ML estimates for materials that may not exist (not simulated directly):

According to ML-r2SCAN with HSE06 band edges, an AuCu3/gallium nitride (000-1) Schottky junction (remark: this method failed a lab check) has a φ_Bn of 2.25 eV.